Approximate values from a learned model for known or invented materials (not simulated directly):

Within ML-r²SCAN+rVV10 with HSE06 band edges, LaCuO2(01-12) [R-3m] with a tungsten carbide (10-10) [P-6m2] overlayer (remark: this method failed a lab check) is found to have a φ_Bn of 2.27 eV.